Estimates, from a fitted model

Columns: ML-estimated energy gap [eV]; ML-estimated bulk modulus [GPa]
AlBiLa4S9, 2.02, 59
Bi7Li4O14Rb3, 2.79, 31.0
Br5MnRb3, 4.75, 14.5
HgNa2S4Sn, 2.37, 26.5
LaGa3O6, 4.57, 132
Li2Eu0.9Pd0.1GeS4, 2.43, 44.5
Ge0.8IrSn0.2Ta, 1.65, 203
Al2Cs2S5Zn, 4.31, 23.3
P-3m1 Gd2PS2, 1.18, 71
La0.38Bi1.62S3, 0.87, 49.0
SrGd2Si3O10, 6.57, 116
B2H22N2Na8OTe8, 2.68, 14.8
Al0.72In0.28CuSe2, 1.97, 68
Hf0.24Ge2.76Bi2Te6, 0.29, 37.7
KMn3O8Y, 1.44, 141
orthorhombic BrCuGe (Fddd, No. 70), 1.71, 32.0
Ni1.82Mg0.18SiO4, 4.40, 185
Y0.5Zn1.5O3, 3.20, 143
Bi4BrF3O4, 3.21, 68
Cmc21 Cd2TbGaSe5, 2.06, 47.4
trigonal BaBe2Sb2 (P-3m1, No. 164), 0.60, 51
CsI2Ag, 3.51, 13.6
LiGaSiSe4, 3.08, 33.2
Bi2S0.09Se2.91, 0.48, 39.7
Ba2AlSbS5, 2.66, 37.5
KEuW1.9Mo0.1O8, 3.93, 97
antimony oxybromide, 2.99, 25.0
Zn0.91Hg0.09Te, 1.79, 48.8
Ba0.2Sr1.8ScRuO6, 1.36, 152
Cu0.87Ag0.13In5S8, 1.36, 67
orthorhombic Na2O6SSi (Pnn2, No. 34), 7.03, 56
K4La2Mn2Se9Zr, 1.83, 34.1